Machine-learning estimates, not calculations

| formula | method | remark | work of separation per unit area [J/m2] |
|---|---|---|---|
| TiTc(110)/InAs(110) | ML-predicted r2SCAN+rVV10 | this method failed a lab check: work of separation | 2.6 |